Estimates, from a fitted model

Columns: ML-estimated Debye temperature θ_D [kelvin]; ML-estimated bulk modulus [GPa]; ML-estimated melting temperature [kelvin]
VAlCu5 353 136 1192
Er3Zn2Ga5S14 293 60 1347
BaCu3Ru4Se12 246 92 1230
TbInCo4 309 127 1519
Ti3Al0.4Ga0.6 457 111 1739
Ca2YIrO6 457 153 2018
CoCu2Yb2 195 66 884
YGe2Pt 281 122 1568
Ni3Mo3N 480 307 1644
AlH10W2N 336 43.0 617
La3Yb2Cu3Si5Ir2 261 97 1584
YRe2SiN (Cmcm) 344 207 2178
IrBi3 152 80 970
Zr4Fe2B 341 133 1525
Lu3MnO 236 90 1660
CrSbPbO6 (P42nm, #102) 335 96 1324